Machine-learning estimates, not calculations

At the surrogate r²SCAN+rVV10 level, the Au(110)/Cu<sub>2</sub>CdGeSe<sub>4</sub>(001) interface (remark: this method failed a lab check: work of separation) shows a separation work of 1.06 J m-2.
At the surrogate r²SCAN+rVV10 level, the TiAl(101)/W<sub>2</sub>C(101) interface (remark: this method has passed no lab check, and failed one on pairs that react) shows an ideal work of separation (W<sub>sep</sub>) of 4.41 J m-2.